CH3Cl3Te in P21/c was studied in ML-r2SCAN+rVV10, where its electron density of states mass equals 2.4 m_e.
K3TlTiO2F4 in Cm was studied in ML-r2SCAN+rVV10, where its electron density of states mass equals 3 m_e.
H2 Pr1 S12 Sb1 Se4 in I4/mmm was studied in ML-r2SCAN+rVV10, where its electron density of states mass equals 1.1 m_e.
F5 Pb1 Pm1 in P3₂21 was studied in ML-r2SCAN, where its electron density of states mass equals 1.6 m_e.
B2 Cl4 Cr4 H14 Pd1 in P2₁/c was studied in ML-r2SCAN+rVV10, where its electron density of states mass equals 8 m_e.
As1 I18 U2 V3 in P1̄ was studied in ML-r2SCAN+U+rVV10, where its electron density of states mass equals 6 m_e.
Au3 Cl3 F9 H10 N18 in P1̄ was studied in ML-r2SCAN+rVV10, where its electron density of states mass equals 10 m_e.
Within ML-r2SCAN, Tb2Ge2O7 in Fd-3m is found to have an electron density of states mass of 0.3 m_e.